Surrogate-model predictions

TiAl₃(101) with an Os(10-10) overlayer | surrogate r2SCAN+rVV10 | work of separation 4.9 J/m^2
Sr₃P₂O₈(0001) with a CdTe(111)B overlayer | surrogate r2SCAN+rVV10 | work of separation 0.5 J/m^2